Surrogate-model predictions

Zn(10-10) [P6_3/mmc] grown on CdTe(100) [F-43m] | ML-predicted r2SCAN+rVV10 (remark: this method failed a lab check: work of separation) | separation work 0.53 J/m^2
RuAl2(001) [Fddd] grown on CaZn2As2(0001) [P-3m1] | ML-predicted r2SCAN+rVV10 | separation work 1.71 J/m^2
TaB(001) [Cmcm] grown on MgPd(110) [Pm-3m] | ML-predicted r2SCAN+rVV10 | separation work 3.35 J/m^2
anti-rutile-structured Ti2N(110)/Ca(001) interface | ML-predicted r2SCAN+rVV10 (remark: this method has passed no lab check, and failed one on pairs that react) | ideal work of separation (W_sep) 1.83 J/m^2
TaRu(110) [P4/mmm] grown on AlPO4(0001) [P3_121] | ML-predicted r2SCAN+rVV10 (remark: this method failed a lab check: work of separation) | separation work 2.03 J/m^2
Gd3BiO3(100) [C2/m] grown on CsCl(110) [Pm-3m] | ML-predicted r2SCAN+rVV10 | separation work 0.73 J/m^2
δ-MoN-structured MoN(0001)/Mo(110) interface | ML-predicted r2SCAN+rVV10 (remark: this method has passed no lab check, and failed one on pairs that react) | ideal work of separation (W_sep) 4.9 J/m^2
P63/mmc TaS2(0001) on Pnnm FeP2(001) | ML-predicted r2SCAN+rVV10 (remark: this method failed a lab check: work of separation) | separation work 1.5 J/m^2
TiIr3(111) [Pm-3m] grown on MgAu(111) [Pm-3m] | ML-predicted r2SCAN+rVV10 | separation work 2.83 J/m^2
InBi(001) [P4/nmm] grown on Co(10-11) [P6_3/mmc] | ML-predicted r2SCAN+rVV10 | separation work 1.67 J/m^2
Cu(111) [Fm-3m] grown on Ba2OTe(001) [P4/nmm] | ML-predicted r2SCAN+rVV10 (remark: this method failed a lab check: work of separation) | separation work 0.77 J/m^2
P63/mmc PtSb(10-10) on P-3m1 La2O2Se(0001) | ML-predicted r2SCAN+rVV10 (remark: this method failed a lab check: work of separation) | separation work 0.48 J/m^2